Estimated by a model fitted to DFT

estimated HSE06 run on zinc-blende BAs, complex of chlorine in place of one arsenic atom and oxygen replacing an arsenic atom (remark: shallow levels aren't counted) finished: transition level below conduction band (0/-1) = 0.23 eV
surrogate HSE06 run on 4H-SiC, Se_Si substitutional defect in the first coordination shell of the V_Si defect (remark: shallow levels aren't counted) finished: -1/-2 charge-state transition energy above the VBM = 2.37 eV
surrogate HSE06 run on α-Al2O3, Sc-on-Al substitution with substitutional Ca on the Al site as its nearest neighbour (remark: shallow levels aren't counted) finished: transition level above valence band (+1/0) = 0.67 eV
ML-estimated HSE06 hybrid DFT run on ZnGaInO4 (P2/m, monoclinic), vanadium interstitial defect complexed with La on the In site, ordered mixed crystal (remark: shallow levels aren't counted) finished: (+2/+1) charge transition level above the VBM = 2.46 eV
estimated HSE06 run on rock-salt MgO, carbon at a magnesium site next to titanium at a magnesium site finished: binding energy (positive if they attract) (C_Mg(-2) + Ti_Mg(0) → C_Mg–Ti_Mg(-2)) = 2.04 eV
estimated HSE06 run on polar orthorhombic HfO2, P on Hf's site next to Sc on Hf's site finished: energy released by the reaction P_Hf(+1) + Sc_Hf(0) → P_Hf–Sc_Hf(+1) = 0.39 eV
ML-HSE06 run on β-Si3N4, As on Si's site next to interstitial C finished: binding energy (Fermi level at mid-gap) = 0.9 eV
ML-estimated HSE06 run on HfZrO4 (Pc), Li_Zr-Cu_i pair, an ordered alloy finished: binding energy of the complex formed via Li_Zr(-2) + Cu_i(+2) → Li_Zr–Cu_i(0) = 2.28 eV
ML-estimated HSE06 run on bixbyite In2O3, complex of La substituting for In and Zn on the In site finished: binding energy of the -1 complex = 0.19 eV
estimated HSE06 run on A-type La2O3, Te on the O site next to Te in place of one O atom (remark: shallow levels aren't counted) finished: location of ε(+8/+6) above the valence band edge = 0.55 eV
estimated r2SCAN run on GaN, +6 state of W in interstitial configuration, wurtzite finished: migration energy = 2.09 eV
ML-HSE06 run on monoclinic Ga2O3, interstitial Na and one Li atom in an interstitial position on neighbouring sites finished: reaction energy gain for Li_i(+1) + Na_i(+1) → Li_i–Na_i(+2) = -0.19 eV
surrogate HSE06 run on h-BN (P63/mmc), Sn_B-W_B complex finished: binding energy (positive if they attract) (Sn_B(+1) + W_B(+3) → Sn_B–W_B(+4)) = -2.12 eV
surrogate HSE06 run on baddeleyite (ZrO2), Si on the Zr site beside a S_O substitution finished: binding energy of the pair in charge state +8 = 1.85 eV
ML-HSE06 run on quartz (SiO2) (P3221), Li on Si's site next to a vacancy of O (remark: shallow levels aren't counted) finished: thermodynamic charge transition level (-1/-2) from the valence band = 5.35 eV
estimated HSE06 run on wurtzite ZnO, nearest-neighbor pair of the zinc vacancy and a Hf_Zn substitution (remark: shallow levels aren't counted) finished: E_C − ε(+1/0) = 2.13 eV